Compound & Symmetry & Theory & Remark & Result \\
\hline
amorphous Ni64Bi36 oxide & - & ML-r2SCAN meta-GGA & a learned potential made the glass & total dielectric constant (electronic + ionic) 19 \\
Li$_{3}$Rh$_{2}$PuS$_{6}$(31$\bar{1}$) slab & C2/m & ML-r2SCAN meta-GGA & - & ionization potential 4.7 eV \\
(P$_{2}$O$_{5}$)$_{0.693}$(MgO)$_{0.246}$(Ga$_{2}$O$_{3}$)$_{0.061}$ glass & - & ML-r2SCAN+rVV10 & a learned potential made the glass & Young's modulus 54 GPa \\
Au$_{2}$GeAg & P2$_{1}$ & ML-r2SCAN meta-GGA & - & estimated E$_{g}$ 0.0 eV \\
Ge$_{32}$As$_{15}$Te$_{23}$Se$_{30}$ glass (at.%) & - & ML-r2SCAN+D3 & a learned potential made the glass & formation energy per atom 0.0 eV per atom \\
MgPd$_{2}$PtB & P4/mmm & ML-r2SCAN meta-GGA & - & estimated E$_{g}$ 0.0 eV \\
La$_{3}$AlGe$_{2}$ & Pnma & ML-r2SCAN meta-GGA & - & shear modulus G 34 GPa \\
Nd1 Pd2 Pt3 & P6/mmm, #191 & ML-r2SCAN meta-GGA & - & ΔE$_{f}$ -0.7 eV per atom \\
Co$_{4}$CuZnC$_{2}$ & P$\bar{6}$m2 & ML-r2SCAN meta-GGA & - & ΔE$_{f}$ 0.2 eV per atom \\
Pd2SnTe12 & P-1 & ML-r2SCAN+rVV10 & - & incompressibility 36 GPa \\
Ge$_{27}$Si$_{6}$Te$_{26}$S$_{41}$ glass (at.%) & - & ML-r2SCAN+rVV10 & a learned potential made the glass & formation energy per atom -0.2 eV per atom \\
Ti$_{7}$Mn(10$\bar{1}$1) slab & P$\bar{6}$m2 & ML-RPBE & - & DFT-RPBE CO adsorption energy -3.2 eV \\